ML-r2SCAN gives cubic Au2RuSnTiV3 (F-43m, no. 216) a formation energy of -0.23 eV per atom. ML-HSE06 gives monoclinic CrBr2·2H2O (C2/m, no. 12) a formation energy of -1.09 eV per atom. ML-r2SCAN+U+rVV10 predicts that hexagonal F3In (P6322, no. 182) has a formation energy of -2.82 eV per atom. ML-r2SCAN predicts that cubic Re7W (Fm-3m, no. 225) has a formation energy of 0.07 eV per atom. ML-r2SCAN predicts that tetragonal FMgRh4Zn2 (P4/mmm, no. 123) has a formation energy of -0.65 eV per atom. ML-r2SCAN+U+rVV10 predicts that orthorhombic CuGa3O7V (Pbca, no. 61) has a formation energy of -2.00 eV per atom. ML-r2SCAN+rVV10 predicts that tetragonal Cd2HgSe4Zn (I-42m, no. 121) has a formation energy of -0.62 eV per atom. ML-r2SCAN gives monoclinic GeMnTe4 (P2/m, no. 10) a formation energy of -0.17 eV per atom. ML-r2SCAN predicts that orthorhombic NbSi6 (Cmcm, no. 63) has a formation energy of 0.01 eV per atom. ML-r2SCAN predicts that rhombohedral AlAuIn (R-3m, no. 166) has a formation energy of -0.34 eV per atom. ML-PBEsol gives tetragonal Co2Si2Tm (I4/mmm, no. 139) a formation energy of -0.92 eV per atom. ML-r2SCAN predicts that monoclinic FeGa2Nb2Rh4Zr (C2/m, no. 12) has a formation energy of -0.60 eV per atom.